To the reader: each result here is what a machine-learned model estimates the named functional would give, not a calculation or measurement. Some random noise has been added.

The ML-predicted r2SCAN+rVV10 result for the work of adhesion (energy per area to part the interface into relaxed surfaces, leaving the impurity where the energy is lower) of a film of W(110) on TiC(001) with 13.1 atoms/nm² of O at the interface (remark: this method has passed no lab check, and failed one on pairs that react) is 0.5 J/m2.
The table lists the ML-predicted DFT (r2SCAN) work of separation (relaxed separated slabs minus the joined interface, per unit area, with the impurity on its preferred side) for Be(0001) in contact with MgF2(101) across an interface containing 11.8 atoms of C per square nanometre (remark: not checked against measurements) as 0.9 J/m2.
For the work of separation after relaxation for the Ir(001)/NaF(001) stack with 2.1 atoms/nm² of H between the layers (remark: not checked against measurements), the ML-predicted DFT (r2SCAN) value is 0.4 J/m2.
Note on the Rh(001)/PdCoO2(01-12) stack with 4.6 atoms of N per square nanometre between the layers (remark: this method has passed no lab check, and failed one on pairs that react): interfacial work of separation (both surfaces relaxed, impurity retained by the one that binds it more strongly) with ML-predicted r2SCAN+rVV10 is 2.0 J/m2.
This section concerns the Sn(100)/TaC(001) stack with 1.0e15 S atoms per square centimetre between the layers (remark: this method has passed no lab check, and failed one on pairs that react), whose relaxed work of adhesion in ML-predicted r2SCAN+rVV10 is about 0.94 J/m2.
